Predictions of a model fitted to DFT for materials that may not exist (not calculations):

Calculations on the Sr₃Ni/a-Al₂O₃ interface with ML-r²SCAN (remark: a learned potential made the glass) yield a unrelaxed work of separation of 2.30 J/m².

Calculations on the BeSn/a-Al₂O₃ interface, with 4.5 interfacial O atoms per nm² with ML-r²SCAN (remark: a learned potential made the glass) yield a unrelaxed work of separation of 2.70 J/m².

With ML-r²SCAN, we obtain for GaLu on amorphous HfSiO4 (remark: a learned potential made the glass) a unrelaxed work of separation of 2.33 J/m².

Calculations on the crystalline V₃Pt/a-Al₂O₃ interface, with 4.5 interfacial O atoms per nm² with ML-r²SCAN (remark: a learned potential made the glass) yield a unrelaxed work of separation of 2.46 J/m².